Surrogate-model predictions

crystal  space group  system  functional  result
hexagonal boron nitride  -  silicon dopant on a boron site adjacent to an interstitial vanadium atom  estimated HSE06  binding energy (positive if they attract) (Si_B(0) + vanadium_i(0) → Si_B–vanadium_i(0)) 2.53 eV
hexagonal La2O3  P-3m1  F_O-Sn_La complex  ML-predicted HSE06  binding energy for F_O(+1) + Sn_La(-1) → F_O–Sn_La(0) 0.35 eV
tetragonal SrTiO3  -  P atom occupying a Ti site next to Se at an O site  surrogate HSE06  binding energy in the neutral charge state 0.45 eV
wurtzite AlN  P63mc  Ta-on-Al substitution paired with Cl at an interstitial site at nearest-neighbour distance  surrogate HSE06  pair binding energy for a Fermi level at mid-gap 1.1 eV
HfO2  Pca21  B at a Hf site next to a La_Hf substitution  estimated HSE06  charge-neutral pair binding energy 1.65 eV
zinc-blende ZnTe  -  Ti substituting for Zn and the Zn vacancy on neighbouring sites  ML-HSE06  binding energy (positive if they attract) (Ti_Zn(0) + v_Zn(-2) → Ti_Zn–v_Zn(-2)) 0.07 eV
zinc-blende AlAs  F-43m  complex of Na at an Al site and interstitial Cl  ML-predicted HSE06  reaction energy gain for Na_Al(-2) + Cl_i(+1) → Na_Al–Cl_i(-1) 1.32 eV
zinc-blende ZnS  -  Al on the Zn sublattice paired with Na at a site normally held by Zn at nearest-neighbour distance  ML-HSE06  binding energy (attraction positive) for Al_Zn(+1) + Na_Zn(-1) → Al_Zn–Na_Zn(0) 0.52 eV
SiGe, ordered as zinc blende (the real alloy is random)  -  first-neighbour pair formed by the Ca_Si substitutional defect and the P_Ge substitutional defect  surrogate HSE06  neutral complex dissociation energy 1.98 eV
rhombohedral LaAlO3  R-3c  B on the Al sublattice and the Li_Al substitutional defect on neighbouring sites  ML-HSE06  complex binding energy, B_Al(+1) + Li_Al(0) → B_Al–Li_Al(+1) 0.76 eV
4H-SiC  P63mc  one Sc atom in place of a host Si atom in the first coordination shell of Ti at a site normally held by C  ML-estimated HSE06  defect-pair binding energy for Sc_Si(-1) + Ti_C(0) → Sc_Si–Ti_C(-1) 0.09 eV
wurtzite ZnO  -  Sn on Zn's site next to interstitial Mn  ML-estimated HSE06  stabilization energy of the pair in Sn_Zn(+2) + Mn_i(+1) → Sn_Zn–Mn_i(+3) -0.94 eV
corundum (Al2O3)  -  Hf_Al-W_Al pair  ML-predicted HSE06  energy lowering upon pairing, Hf_Al(+1) + W_Al(+3) → Hf_Al–W_Al(+4) -1.25 eV
2H-WSe2  -  substitutional S on the Se sublattice beside In on the W site  ML-predicted HSE06  reaction energy gain for In_W(0) + S_Se(0) → In_W–S_Se(0) 0.21 eV
β-Si3N4  -  Nb_Si-H_i complex  ML-HSE06  pair binding energy (Nb_Si(+1) + H_i(+1) → Nb_Si–H_i(+2)) -0.48 eV
β-Ga2O3  -  C at an O site paired with Mo replacing a Ga atom  estimated HSE06  reaction energy gain for C_O(+3) + Mo_Ga(+1) → C_O–Mo_Ga(+4) -0.59 eV
zinc-blende InP  -  complex of arsenic on the indium site and a fluorine atom at an interstitial site  surrogate HSE06  energy gain upon As_In(+2) + F_i(-1) → As_In–F_i(+1) 0.92 eV
wurtzite GaN  P63mc  As on N's site next to interstitial O  ML-HSE06  binding energy (positive if they attract) (As_N(0) + O_i(0) → As_N–O_i(0)) 0.08 eV
cubic BAs  -  Be at a site normally held by B and Mg at a site normally held by B side by side  ML-HSE06  defect-pair binding energy for Be_B(-1) + Mg_B(-1) → Be_B–Mg_B(-2) -0.49 eV
monoclinic ZrO2  -  one P atom in place of a host Zr atom as a nearest neighbour of S occupying one O site  estimated HSE06  pair binding energy at total charge -1 1.21 eV
cubic diamond (carbon)  -  complex formed by vanadium at an interstitial site and hydrogen at an interstitial site  ML-estimated hybrid DFT (HSE06)  pair binding energy for Fermi level at the valence band maximum (> 0 is attractive) 0.06 eV
zinc-blende GaAs  F-43m  nearest-neighbour pair of the C interstitial and Be occupying one Ga site  estimated HSE06  complex binding energy, Be_Ga(-1) + C_i(+2) → Be_Ga–C_i(+1) 1.38 eV
Hf0.5Zr0.5O2 in hafnia's polar orthorhombic form, with Hf and Zr in alternate (001) planes  -  B_Zr-La_Zr pair  surrogate HSE06  binding energy of the -2 complex 0.53 eV
InGaZnO4  P2/m  Lu_In-Mg_Zn complex, an ordered alloy  surrogate HSE06  binding energy (positive if they attract) (Fermi level at the conduction band's bottom) 0.02 eV
diamond cubic Si  -  C_Si substitution paired with interstitial Be  ML-predicted HSE06  binding energy for all-neutral constituents 0.54 eV
alpha-quartz GeO2  P3121  1NN complex of the Y_Ge substitutional defect with one Mo atom in place of a host Ge atom  ML-predicted HSE06  complex binding energy for total charge +1 1.9 eV
zinc-blende CdTe  -  As on Te's site next to Fe on Cd's site  estimated HSE06  neutral complex dissociation energy 0.41 eV
rutile SnO2  -  Na on the Sn site next to Ta substituting for Sn  ML-HSE06  defect-pair binding energy for Na_Sn(-2) + Ta_Sn(+1) → Na_Sn–Ta_Sn(-1) 1.54 eV
rock-salt MgO  -  C on O's site next to Li on Mg's site  ML-predicted HSE06  charge-neutral pair binding energy 2.85 eV
bixbyite In2O3  -  Ti at a site normally held by In next to the Ni interstitial  ML-HSE06  binding energy (positive if they attract) (Ti_In(+1) + Ni_i(+1) → Ti_In–Ni_i(+2)) -0.27 eV
CuAu-I ordered InGaAs2  -  Be_Ga-Na_In complex, an ordered alloy  ML-predicted HSE06  neutral-state association energy 0.27 eV
diamond-cubic Ge  -  phosphorus at a germanium site next to a lithium atom at an interstitial site  ML-HSE06  binding energy when E_F lies at the conduction band's bottom 0.02 eV